Values estimated by a neural network for real and hypothetical materials (not first-principles results):

| Formula | Theory | Remark | Elastic modulus (E) [GPa] |
|---|---|---|---|
| a-Si15C63O7H15 (mass density 2.746 g cm⁻³) | ML-r2SCAN+rVV10 | a learned potential made the glass | 289 |
| amorphous 59SrO·41SiO2 | ML-r2SCAN+rVV10 | a learned potential made the glass | 62 |